A fitted model's guesses for materials that may not exist (not first-principles results).

Y3ZrFe8 (R3m) by ML-DFT-r2SCAN -> plasma frequency ωp 2.83 eV
intermetallic Zr6PtSn2 (P-62m) by ML-DFT-r2SCAN -> plasma frequency ωp 3.58 eV
Ba4RhSb (barium rhodium antimonide) (C2/c) by ML-DFT-r2SCAN -> plasma frequency ωp 1.42 eV
intermetallic MnCo12Al (R-3) by ML-DFT-r2SCAN -> plasma frequency ωp 5.21 eV
intermetallic LaSc2In3 (P4/mmm) by ML-DFT-r2SCAN -> plasma frequency ωp 3.18 eV
V5As2Te (P6_3/mmc) by ML-DFT-r2SCAN -> plasma frequency ωp 1.90 eV
Nd3Gd8Ir6O22 (neodymium gadolinium iridium oxide) (I-4) by ML-DFT-r2SCAN -> plasma frequency ωp 1.40 eV
Ta2Fe2Al (Cmmm) by ML-DFT-r2SCAN -> plasma frequency ωp 3.35 eV
intermetallic LaNi2Al2 (Fddd) by ML-DFT-r2SCAN -> plasma frequency ωp 3.29 eV
Ti4PS5 (C2/m) by ML-DFT-r2SCAN -> plasma frequency ωp 2.65 eV
intermetallic NiRu4Co5 (P4/mmm) by ML-DFT-r2SCAN -> plasma frequency ωp 5.16 eV
MgRhCu4 (F-43m) by ML-r2SCAN, from the Fermi surface -> average plasma frequency 4.79 eV
Sr2Mg4Sn15Ge4B3 (P-4m2) by ML-DFT-r2SCAN -> plasma frequency ωp 2.69 eV
Y3Zn3Fe4Ge3Pt3 (P-4m2) by ML-DFT-r2SCAN -> plasma frequency ωp 2.17 eV
Sc2AlC MAX phase by ML-DFT-r2SCAN -> plasma frequency ωp 3.64 eV
intermetallic ZrTaNb2 (P4/mmm) by ML-DFT-r2SCAN -> plasma frequency ωp 6.77 eV
intermetallic Sr2Ga4Sn5 (Immm) by ML-DFT-r2SCAN -> plasma frequency ωp 4.68 eV
CaPdAgGe2 (calcium palladium silver germanide) (P4/nmm) by ML-DFT-r2SCAN -> plasma frequency ωp 5.38 eV
HfGeCu (C2/m) by ML-DFT-r2SCAN -> plasma energy ħω_p (r2SCAN) 3.74 eV
Pt7MgSi2 (I4/mmm) by ML-DFT-r2SCAN -> plasma frequency ωp 4.40 eV
intermetallic HfIr3Ga2 (P4/mmm) by ML-DFT-r2SCAN -> plasma frequency ωp 5.62 eV
Zr5Ga2Si3 (zirconium gallium silicide) (R-3m) by an ML model of the bands' velocities (r2SCAN, with PBEsol's spin-orbit correction) -> plasma energy ħω_p (r2SCAN) 3.29 eV
Ca6RhAu5 (Immm) by ML-DFT-r2SCAN -> plasma frequency ωp 5.27 eV
intermetallic Ca3Zn3In8 (Immm) by ML-DFT-r2SCAN -> plasma frequency ωp 4.23 eV